Estimates for ideal, clean interfaces

With ML-estimated r2SCAN+rVV10, we obtain for L12 CuAu3(110)/orthorhombic ZrGe2(021) a work of separation of 2.15 J/m².
With ML-estimated r2SCAN+rVV10, we obtain for hexagonal PtSn(10-10)/ZrSi2-type HfGe2(010) a work of separation of 1.91 J/m².
With ML-estimated r2SCAN+rVV10, we obtain for cubic ScAl3(100)/rhombohedral LaCuO2(01-12) (remark: this method failed a lab check: work of separation) a work of separation of 1.74 J/m².
With ML-estimated r2SCAN+rVV10, we obtain for Pnma Ir2Si(010) on Pm-3m PdCu3(110) a work of separation of 3.63 J/m².
With ML-estimated r2SCAN+rVV10, we obtain for tetragonal NbPd3(001)/cubic PbS(100) (remark: this method failed a lab check: work of separation) a work of separation of 2.04 J/m².
With ML-estimated r2SCAN+rVV10, we obtain for CsCl-type LiTl(110)/cubic ScNiSb(110) (remark: this method failed a lab check: work of separation) a work of separation of 1.63 J/m².
With ML-estimated r2SCAN+rVV10, we obtain for Pb(111) in contact with FeB-type TiSi(110) (remark: this method has passed no lab check, and failed one on pairs that react) a work of separation of 1.31 J/m².
Calculations on orthorhombic ZrGe2(001)/orthorhombic Mo2C(111) with ML-estimated r2SCAN+rVV10 yield a work of separation of 3.08 J/m².
With ML-estimated r2SCAN+rVV10, we obtain for K(110) in contact with B-terminated aluminium diboride-type ScB2(0001) (remark: this method has passed no lab check, and failed one on pairs that react) a work of separation of 1.82 J/m².
With ML-estimated r2SCAN+rVV10, we obtain for rutile IrO2(100)/cubic ErNiSb(110) (remark: this method failed a lab check: work of separation) a work of separation of 3.42 J/m².
With ML-estimated r2SCAN+rVV10, we obtain for tetragonal VNi3(001)/tetragonal BaTiO3(100) (remark: this method failed a lab check: work of separation) a work of separation of 2.67 J/m².
With ML-estimated r2SCAN+rVV10, we obtain for tetragonal YSi2(103)/tetragonal CuAl2(211) a work of separation of 1.91 J/m².